Estimated by a model fitted to DFT

At the surrogate r²SCAN+rVV10 level, the cubic ScAs(100)/cubic Mg2Si(111) interface (remark: this method failed a lab check: work of separation) shows a work of separation of 1 J/m².
At the surrogate r²SCAN+rVV10 level, Pbcn Mo2C(010) on P63/mmc Ti3AlC2(0001) shows a work of separation of 4.7 J/m².